| compound | space group | system | functional | remark | (0/−) defect level above the top of the valence band [eV] |
|---|---|---|---|---|---|
| MgO2Zn | R-3m | N_O | ML-r2SCAN with HSE06 band edges | further charges may be stable | 1.86 |